Estimated by a model fitted to DFT

[ML-r2SCAN+rVV10] Pbcn FeAl3Si2(100) on P63/mmc Zr(10-11): separation work = 3.51 J m⁻²
[ML-r2SCAN+rVV10] Sb2Te2Se(0001) with a germanium selenide (001) overlayer: separation work = 0.24 J m⁻²